Wherever a method is named below, the value is a machine-learned estimate of what it would give, not a calculation or measurement. Some random noise has been added.

Within the estimated HSE06 approximation, the pair dissociation energy (energy needed to split the neutral pair into isolated neutral defects) for W on the Si sublattice with a substitutional Sb atom as its nearest neighbour in Si (Fd-3m) takes the value 0.9 eV.
Estimated HSE06 predicts the full dissociation energy (cost of separating the cluster into a vacancy and individual dopants, all neutral) for a vacancy decorated with one Ga and two S on adjacent substitutional sites in silicon to be 6.87 eV.
In this work, the pair stabilization energy (energy saved by combining two neutral defects into a neutral complex) for the nearest-neighbour configuration of a single Cl interstitial and the B interstitial in anatase TiO2 at the estimated HSE06 level is 4.1 eV.
If you need the energy of segregation (dopant at the optimal interface site minus dopant in the semiconductor) for the Sc_i defect at the buried interface of ZrSi2-covered Ge(111) (remark: an idealized interface), estimated r2SCAN gives about -2.5 eV.
For the stepwise interstitial binding energy for interstitial H bound to the BV complex in silicon (remark: all defects neutral), the estimated HSE06 value is 3.0 eV.
Note that the estimated r2SCAN separation energy per unit area (after relaxation, impurity kept on the side that minimizes the energy) for a film of In(101) on caesium chloride-type RuSi(110) with 6.5 atoms of Cr per square nanometre at the interface (remark: not checked against measurements) is 2.4 J/m².
With exchange and correlation described by estimated r2SCAN, the segregation energy (negative when the best interface site is more stable than a site inside the semiconductor) for the Hf_i defect at the Er5Si3 (Mn5Si3 type)/Si(001) interface (remark: an idealized interface) is about -2.37 eV.
For the 1NN complex of F at a site normally held by N with Ta at a site normally held by B in BN (F-43m) (remark: all defects neutral), estimated HSE06 gives the binding energy as about 0.64 eV.
The entry for the Ru(0001)/O-ended delafossite-type PdCoO2(0001) stack with B at 6.3 atoms per nm² between the layers (remark: not checked against measurements) records the estimated r2SCAN relaxed work of separation (cost per unit area of detaching the film, with the impurity on the more favourable face) as 3.1 J/m².
With exchange and correlation described by estimated HSE06, the association energy (energy released on pairing, with all species neutral) for the nearest-neighbour pair of substitutional Ag on the Zn site and the Hf_Zn substitutional defect in ZnTe is about 2.1 eV.
When an interface holding B at a coverage of 0.93 ML between Mo(110) and TaN(001) (rock salt structure) (remark: this method has passed no lab check, and failed one on pairs that react) is treated with estimated r2SCAN+rVV10, the relaxed work of separation (cost per unit area of detaching the film, with the impurity on the more favourable face) is 2.9 J/m2.
The estimated HSE06 data give the neutral-pair binding energy (positive when the pair is more stable than its separate neutral parts) for a substitutional Au atom and Ag at a site normally held by Si side by side in Si (Fd-3m) as about 1.2 eV.
If estimated r2SCAN is used for the Ce(111)-on-Sr-ended SrHfO3(101) (orthorhombic perovskite structure) interface carrying 3.8 atoms/nm² of H (remark: not checked against measurements), the resulting relaxed work of separation (cost per unit area of detaching the film, with the impurity on the more favourable face) is 1.3 J/m².
Density functional theory with estimated HSE06 puts the binding energy (energy released when two neutral defects form a neutral pair) for an interstitial F atom and interstitial Ni side by side in bulk 2H-MoS2 at about 1.4 eV.
Checked the estimated HSE06 defect-defect binding energy for the nearest-neighbour pair of a single Nb interstitial and As on the O sublattice in Sc2O3 (remark: all defects neutral) and got 3.87 eV.
